Surrogate-model predictions (not calculations).

crystal, symmetry, system, theory, remark, result
cubic YZn(110) on a rhombohedral Ti2O3(01-12) substrate, -, -, ML-r2SCAN+rVV10, this method failed a lab check, work of separation 1.9 J/m²
monolayer ZrNCl on AuIn2(111), -, -, ML-r2SCAN+rVV10, -, unrelaxed work of separation 0.3 J/m²
Te, R-3, "Ge on Te's site, in the growth that favours it most", ML-r2SCAN+rVV10 with HSE06 band edges, further charges may be stable, formation energy with Fermi level in mid gap 0.6 eV
monoclinic Ca3Ru2O9, C2/c, -, ML-r2SCAN+U, -, bulk modulus 95 GPa
tetragonal Zr2NbGe2, P4/mbm, (201) facet, ML-r2SCAN meta-GGA, -, work function 4.2 eV
Y0.9Si0.1O0.874N0.45 glass, -, -, ML-r2SCAN meta-GGA, a learned potential made the glass, static dielectric constant 20
Ge(111) contacted by CoGa3, -, -, ML-r2SCAN with HSE06 band edges, this method failed a lab check, electron barrier 0.6 eV
MgSe0.8125Te0.1875/In0.125Al0.4375Ga0.4375As on InP(001), -, -, ML-HSE06+SOC, this method failed a lab check, hole barrier from the first layer into the second -1.2 eV
K2FePuO6, Cc, -, ML-r2SCAN+U and HSE06, -, static dielectric constant 16
monoclinic Zn3SeO4F4, P2/m, (013) facet, ML-r2SCAN meta-GGA, -, surface energy 0.5 J/m2
hexagonal Ti2PbN, P63/mmc, -, ML-r2SCAN meta-GGA, -, mean linear thermal expansion at 300 K 10 ppm/K
Ta4V, C2/m, -, ML-r2SCAN meta-GGA, -, bulk modulus 183 GPa